Output of a DFT surrogate for real and hypothetical materials (not first-principles results):

When TiSbPo (Immm) is calculated with ML-r2SCAN meta-GGA, the estimated band gap is 0.00 eV.

We ran ML-r²SCAN+U+rVV10 on BaSrTiOF₆(001) surface (Cc) and found that its ionization energy is 7.29 eV.

When LaTm₁₅Ge₈Ir₃ (P-4m2) is calculated with ML-r²SCAN+rVV10 (remark: 4f levels left out), the estimated band gap is 0.00 eV.

When Lu₃Y₅O₁₂ (P1) is calculated with ML-r2SCAN meta-GGA (remark: without LO-TO splitting), the top optical phonon is 599 cm-1.

We ran ML-r²SCAN+rVV10 on the neutral As vacancy in La₄As₃ (I-43d) (arsenic chemical potential at its upper limit) and found that its defect formation energy is 4.39 eV.

When SiO₂ (001) (P4₁2₁2) with a cubic NaCl (100) overlayer is calculated with ML-r²SCAN+rVV10 (remark: this method failed a lab check), the work of separation is 1.01 J/m².

We ran ML-r2SCAN meta-GGA on Ti with Y in solid solution (900 K) and found that its free energy of segregation to grain boundaries is -0.25 eV.

We ran ML-r²SCAN+U on NiSn₂F₆ (Pa-3) and found that its shear modulus is 14.0 GPa.

When an Al-on-Ga substitution in BaGa₂GeS₆ (P3) is calculated with ML-r²SCAN with HSE06 band edges (remark: further charges may be stable), the transition level above valence band (0/-1) is 3.15 eV.

We ran ML-r2SCAN meta-GGA on Ti₁₂AlBi₃ (P6₃/m) and found that its plasma frequency is 1.66 eV.

We ran ML-r2SCAN meta-GGA on a film of crystalline LaN on a-HfSiO₄, interfacial oxygen 7 nm⁻² (remark: a learned potential made the glass) and found that its unrelaxed work of separation is 2.30 J/m².

When the (110) surface of Sc2ZrZn (Imm2) is calculated with ML-r2SCAN meta-GGA, the work function is 3.53 eV.